At the ML-HSE06 + SOC level, In0.375Al0.625As0.5625Sb0.4375/In0.25Al0.75P on In0.875Al0.125As(110) (remark: this method failed a lab check) shows a CBM of In0.25Al0.75P relative to In0.375Al0.625As0.5625Sb0.4375 of -0.44 eV.
At the ML-GW (G₀W₀@r²SCAN) level, Ca4TiN4 (space group #1) shows a predicted energy gap of 2.72 eV.
At the ML-r2SCAN level, MnFe3Rh4 (space group #123) shows an ω_p of 4.59 eV.
At the ML-r2SCAN level, SiO2/HfO2 (amorphous, oxide dipole layer with Gd/Ti = 50/50) (remark: a learned potential made the glass; this method failed a lab check; the HfO2 is largely crystalline) shows a Vth change of -0.221 V.
According to ML-r²SCAN with hybrid band edges, a-Ta0.7P0.3O2.5/4H-SiC (remark: a learned potential made the glass; this method failed a lab check) has a conduction band offset (Ta0.7P0.3O2.5 relative to 4H-SiC) of 0.94 eV.
At the ML-r²SCAN+U level, FeCaF5 (space group #15) (remark: without LO-TO splitting) shows a highest Γ-point phonon frequency of 595 1/cm.
At the ML-r²SCAN+rVV10 with HSE06 band edges level, Os(0001)/KMgF3(110) shows an electron injection barrier of 3.74 eV.
According to ML-r2SCAN, Sn3As4 (space group #62) (temperature: 300) has a directionally averaged lattice thermal conductivity κ_l at 300 K for a monoisotopic composition (Peierls–Boltzmann equation, r2SCAN) of 6.3 W/m-K.